Learned estimates of DFT results (not first-principles results).

When In4GeAs2Se [I-4] is calculated with ML-r2SCAN+rVV10, the predicted band gap is 0.13 eV. We ran ML-r2SCAN+rVV10 on InP(100) covered by SrNb2O6(010) (remark: this method failed a lab check) and found that its work of separation is 0.82 J/m². When TaTiNiPd [Pmmm] is calculated with ML-r2SCAN, the shear modulus is 65 GPa. We ran ML-r2SCAN+rVV10 on the (11-20) facet of Bi3ScTe6 [R-3] (from the bulk band edges) and found that its ionization energy is 5.16 eV. When the (2-1-16) surface of MgPtCl6 [R-3] (from the bulk band edges) is calculated with ML-r2SCAN+U, the ionization energy is 8.05 eV. When the (101) facet of InB4Sb5 [I-4] is calculated with ML-r2SCAN+rVV10, the surface energy is 0.92 J/m². We ran ML-r2SCAN+rVV10 on C2H7GdO8S [P-1] (remark: without LO-TO splitting) and found that its highest zone-center phonon is 3703 cm⁻¹. When Pd(111) on K-ended KMgF3(001) (cubic perovskite structure) is calculated with ML-r2SCAN+rVV10 with HSE06 band edges, the electron barrier is 5.92 eV. When Na2SrSiO4 [I-42m] is calculated with ML-r2SCAN, the bulk modulus is 84 GPa. When Na2Te(111)/cubic HfO2(111), lattice match 2 is calculated with ML-r2SCAN+rVV10 with HSE06 band edges, the valence offset (film less substrate) is 3.07 eV. We ran ML-r2SCAN on the 6H-SiC(000-1)/MgRh interface and found that its interface energy is 1.15 J/m². When CaPt12Cu3 [P4/mmm] is calculated with ML-r2SCAN, the predicted band gap is 0.00 eV. When the Pt(001)/LaAlO3(10−10) interface is calculated with ML-r2SCAN+rVV10 (remark: this method failed a lab check), the work of separation is 1.30 J/m². We ran ML-r2SCAN on the (116) facet of Y4Ir3Zn [I4/mmm] and found that its work function is 3.22 eV. We ran ML-PBEsol on CaHf3S6 [C2/m] and found that its bulk modulus is 56 GPa. When the (20-1) surface of Cu2(OH)3F [P21/m] (from the bulk band edges) is calculated with ML-r2SCAN+rVV10, the ionization energy is 5.56 eV.